monolayer ZrNCl on Ag(100) | ML-r2SCAN+rVV10 with HSE06 band edges (remark: this method failed a lab check) | n-SBH: 0.1 eV
Pd(111) on Sr-ended SrHfO3(010) (orthorhombic perovskite structure) | ML-r2SCAN+rVV10 with HSE06 band edges | n-SBH: 3.2 eV
Na4OI2 (I4/mmm) | ML-r2SCAN+D4 | shear modulus G: 14 GPa
LaNiH2Rh (R3m), La vacancy hopping, path: the easiest | ML-r2SCAN on a learned potential's paths | diffusion barrier: 1.8 eV
GdY3Pt2Se8 (P2_1/c) | ML-r2SCAN and r2SCAN+rVV10 | optical dielectric constant: 10
Na7Ta2V8N19 (C2/c) | ML-r²SCAN | E_f: -1.0 eV per atom
ScAlTe2 (Pmc2_1), (111) face | ML-r²SCAN | work function: 3.9 eV
LaMg3 (P6_3/mmc) | ML-r2SCAN, quasi-harmonic to first order | r2SCAN-calculated average linear thermal expansivity at T = 300 K: 16 ppm/K
Cs3Ca6AsSe8S2 (Cc) | ML-r2SCAN+rVV10 | electron band mass: 0.7 m_e
NaSrAl2BiTe6 (Cmm2), neutral Te monovacancy, at the Te-rich extreme | ML-r2SCAN+rVV10 | formation energy E_f: 2.0 eV
ErPt2 contact on α-Ga2O3 (0001) | ML-r²SCAN | interface energy per unit area: -1.6 J m-2
Bi32NP31 (R-3m) | ML-r2SCAN+rVV10 | shear modulus G: 34 GPa
SrSn0.5Ti0.5O3/NaSbO3 on SrTiO3(001) | an ML model of a dielectric-dependent hybrid + spin-orbit coupling (remark: this method failed a lab check) | barrier height for electrons going from SrSn0.5Ti0.5O3 to NaSbO3: -2.6 eV
a-FeSiOH (atomic ratio Fe:Si:O:H = 14:31:16:39, mass density 2.308 g cm⁻³) | ML-r2SCAN+rVV10 (remark: a learned potential made the glass) | formation energy relative to the pure elements: -0.5 eV per atom
Sc3Nb3ZnGaSi4 (Cmmm) | ML-r²SCAN | B_0: 133 GPa
NiPdCu4 (P4/mmm) | ML-r²SCAN | predicted energy band gap: 0.0 eV